Surrogate-model predictions

compound, theory, remark, work of separation [J/m²]
cubic CoGa(111) on monoclinic Nb2Se3(10-1), ML-predicted r2SCAN+rVV10, -, 1.7
tetragonal AlInP2(100) [zincblende (110)] on rhombohedral InSe(0001), ML-predicted r2SCAN+rVV10, -, 0.2
inverse perovskite Ti3AlN(111) on hexagonal MoS2(0001), ML-predicted r2SCAN+rVV10, this method failed a lab check: work of separation, 1.5
rock-salt NbN(100) on tetragonal Pt2Si(112), ML-predicted r2SCAN+rVV10, -, 2.3
tetragonal TiAl(101) on cubic FeNi3(100), ML-predicted r2SCAN+rVV10, -, 5.3
cubic ZnTe(111)A on rhombohedral La2GeI2(0001), ML-predicted r2SCAN+rVV10, -, 0.2
P6/mmm LaZn5(11-21) on Im-3m Li(100), ML-predicted r2SCAN+rVV10, -, 1.6
face-centered cubic Rh(100) on orthorhombic MoO3(100), ML-predicted r2SCAN+rVV10, this method failed a lab check: work of separation, 1.3
hexagonal Si3N4(0001) on β-ZrMo2O8(20-1), ML-predicted r2SCAN+rVV10, -, 2.8
rhombohedral NaScO2(10-14) on rhombohedral RbLaS2(10-14), ML-predicted r2SCAN+rVV10, -, 0.6
Pnma SrRuO3(010) on R32 Ni3S2(10-11), ML-predicted r2SCAN+rVV10, -, 1.9
Tl(0001) on top of orthorhombic perovskite-structured CaTiO3(100), ML-predicted r2SCAN+rVV10, this method failed a lab check: a work of adhesion's change between two substrates, 0.5
Ce(001) on top of orthorhombic perovskite-structured LaGaO3(010), ML-predicted r2SCAN+rVV10, this method failed a lab check: a work of adhesion's change between two substrates, 3.8
P6/mmm YCo5(11-21) on Pm-3m CoAl(100), ML-predicted r2SCAN+rVV10, -, 4.8
P-62m Pd2Si(11-21) on Pm-3m BaMoO3(111), ML-predicted r2SCAN+rVV10, -, 2.8
tetragonal MoB(001) on tetragonal Ta2Ni(101), ML-predicted r2SCAN+rVV10, -, 5.1